Ca6Cd9Se5S10 (space group I-4m2, #119) | ML-r2SCAN meta-GGA (remark: without LO-TO splitting) | top optical phonon: 335 cm⁻¹
RbTlEr4Ta2Cr4O24 (space group P-1, #2) | ML-PBE0 (remark: without LO-TO splitting) | top optical phonon: 1043 cm⁻¹
Ac4HfZr2Sb2O17 (space group P-1) | ML-r2SCAN meta-GGA (remark: without LO-TO splitting) | top optical phonon: 764 cm⁻¹
Rb2KGa3F12 (space group R-3m) | ML-r2SCAN meta-GGA (remark: without LO-TO splitting) | top optical phonon: 616 cm⁻¹